compound & functional & remark & CBO (second layer − the first layer) [eV] \\
\hline
PbTiO$_3$/K$_x$Ag$_{1-x}$NbO$_3$ (x = 0.5) on KTaO$_3$(001) & an ML model of a dielectric-dependent hybrid + SOC & this method failed a lab check & -0.41 \\
β-(Al$_x$Ga$_{1-x}$)$_2$O$_3$ (x = 0.75)/β-Ga$_2$O$_3$ on β-Al$_{0.5}$Ga$_{1.5}$O$_3$(001) & an ML model of a dielectric-dependent hybrid + SOC & this method failed a lab check & -1.33 \\
SrSn0.25Ti0.75O3/Ba0.5Sr0.5TiO3 on CaZrO3(001) & an ML model of a dielectric-dependent hybrid + SOC & this method failed a lab check & -0.18 \\
β-Al0.75In0.25GaO3/β-Al1.25Ga0.75O3 on β-Ga2O3(001) & an ML model of a dielectric-dependent hybrid + SOC & this method failed a lab check & 0.65 \\
β-AlGaO$_3$/β-(In$_x$Ga$_{1-x}$)$_2$O$_3$ (x = 0.125) on β-Al$_{1.25}$In$_{0.5}$Ga$_{0.25}$O$_3$(010) & an ML model of a dielectric-dependent hybrid + SOC & this method failed a lab check & -1.29 \\
β-Al$_{0.25}$In$_{0.25}$Ga$_{1.5}$O$_3$/β-(Al$_x$Ga$_{1-x}$)$_2$O$_3$ (x = 0.75) on β-Al$_{0.25}$Ga$_{1.75}$O$_3$($\bar{2}$01) & an ML model of a dielectric-dependent hybrid + SOC & this method failed a lab check & 1.13 \\
PbHfO$_3$/CaHf$_x$Ti$_{1-x}$O$_3$ (x = 0.5) on NaTa$_{0.25}$Sb$_{0.75}$O$_3$(001) & an ML model of a dielectric-dependent hybrid + SOC & this method failed a lab check & 0.81 \\
KNbO3/AgTaO3 on AgSbO3(001) & an ML model of a dielectric-dependent hybrid + SOC & this method failed a lab check & 0.89 \\